Surrogate-model predictions

- tetragonal Ba$_{2}$PbO$_{4}$(112) on monoclinic SrBi$_{2}$O$_{4}$(100): surrogate r2SCAN+rVV10 work of separation 0.35 J m⁻²
- hexagonal Dy(0001) on hexagonal Hf$_{5}$Si$_{3}$(10$\bar{1}$1): surrogate r2SCAN+rVV10 work of separation 2.84 J m⁻²